Within ML-r2SCAN+rVV10, amorphous Al₀.₇₅Nb₀.₂₅Ox (remark: a learned potential made the glass) is found to have a Young's modulus of elasticity of 138 GPa.
amorphous As9Te60S31 was studied in ML-r2SCAN+rVV10 (remark: a learned potential made the glass), where its Young's modulus of elasticity equals 17.7 GPa.
Within ML-r2SCAN+rVV10, amorphous Si-Al-Sr-O-N (cation ratio Si:Al:Sr = 46:45:9, N/(N+O) = 0.4) (remark: a learned potential made the glass) is found to have a Young's modulus of elasticity of 147 GPa.
Within ML-DFT-r2SCAN, Co–W–B glass (61 at.% Co, 7 at.% W and 32 at.% B) (remark: a learned potential made the glass; the modulus is about 15% above a fully relaxed glass's) is found to have a Young's modulus of elasticity of 219 GPa.
amorphous Zr84Si16 oxynitride with 6% N was studied in ML-r2SCAN+rVV10 (remark: a learned potential made the glass), where its Young's modulus of elasticity equals 130 GPa.
Within ML-DFT-r2SCAN, Co–Ta–B glass (78 at.% Co, 18 at.% Ta and 4 at.% B) (remark: a learned potential made the glass; the modulus is about 15% above a fully relaxed glass's) is found to have a Young's modulus of elasticity of 168 GPa.
amorphous Sn₀.₃₆Zn₀.₂₈Ga₀.₂Al₀.₁₆Ox was studied in ML-r2SCAN+rVV10 (remark: a learned potential made the glass), where its Young's modulus of elasticity equals 122 GPa.
amorphous Fe74B19Se7 was studied in ML-DFT-r2SCAN (remark: a learned potential made the glass; the modulus is about 15% above a fully relaxed glass's), where its Young's modulus of elasticity equals 148 GPa.
amorphous Zn63Si25Ag12 oxide was studied in ML-r2SCAN+rVV10 (remark: a learned potential made the glass), where its Young's modulus of elasticity equals 80 GPa.
Within ML-DFT-r2SCAN, amorphous W–Na–Si (15 at.% W, 12 at.% Na and 73 at.% Si) (remark: a learned potential made the glass; the modulus is about 15% above a fully relaxed glass's) is found to have a Young's modulus of elasticity of 91 GPa.
Within ML-r2SCAN+rVV10, amorphous Ge–Te–S (24 at.% Ge, 14 at.% Te and 62 at.% S) (remark: a learned potential made the glass) is found to have a Young's modulus of elasticity of 14.1 GPa.
Within ML-r2SCAN+rVV10, amorphous Al₀.₃₈Sn₀.₃₈Zn₀.₂₄Ox (remark: a learned potential made the glass) is found to have a Young's modulus of elasticity of 132 GPa.